Learned estimates of DFT results for known or invented materials.

BiFe3(1 0 0) surface [Pm-3n, #223] by ML-DFT (r2SCAN) → specific surface energy 0.85 J m⁻²